These calculated values have been blurred a little, so none is exact

[approximate HSE06] sapphire (Al2O3), Mg replacing an Al atom beside a Ge atom occupying an Al site (remark: some electrons of Ge_Al–Mg_Al(-3) may be the host's own; some electrons of Ge_Al–Mg_Al(-4) may be the host's own): transition level above valence band (-3/-4) = 8.25 eV